Surrogate-model predictions

With estimated HSE06, we obtain for Cl on N's site next to Ge on Ga's site in wurtzite GaN a binding energy of the +1 complex of 0.55 eV.
Calculations on Cl on C's site next to O on Si's site in 4H-SiC in P63mc with ML-estimated HSE06 yield a charge-neutral pair binding energy of 4.38 eV.
With surrogate HSE06, we obtain for a nearest-neighbor pair of tantalum on the titanium site and iron on the titanium site in tetragonal SrTiO3 a charge-conserving binding energy for Fe_Ti(+1) + Ta_Ti(+1) → Fe_Ti–Ta_Ti(+2) of -0.05 eV.
With surrogate HSE06, we obtain for a nearest-neighbor pair of a Cu interstitial and an Al atom occupying a Ti site in rutile TiO2 in P42/mnm a binding energy (Fermi level at the host's own trapped hole's level) of 0.36 eV.